Wherever a method is named below, the value is a machine-learned estimate of what it would give, not a calculation or measurement. Some random noise has been added.

The entry for the nearest-neighbour configuration of substitutional Bi on the O site and Zn substituting for In in In2O3 records the ML-predicted HSE06 neutral-pair binding energy as about 2.30 eV.
With the ML-predicted HSE06 functional, the pair binding energy (neutral charge states, negative if unbound) for the 1NN complex of one Sb atom in place of a host S atom with Ta occupying one W site in WS2 (P63/mmc) works out to 0.37 eV.
For bixbyite Sc2O3 containing Au at a site normally held by Sc and an empty Sc lattice site as nearest neighbours (remark: all defects neutral), we find the ML-predicted HSE06 binding energy to be about 0.59 eV.
When a complex of the Zr-on-Sc substitution and the P-on-O substitution at nearest-neighbour separation in Sc2O3 (remark: all defects neutral) is treated with ML-predicted HSE06, the pair binding energy is about 2.1 eV.
